Estimates, from a fitted model

ML-estimated Poisson's ratio σ (HfN₀.₈₆₄₈C₀.₀₇₅₂): 0.29
The ML-estimated bandgap of BaMg₃Si₄O₁₂ at room temperature is 7.1 electron volts.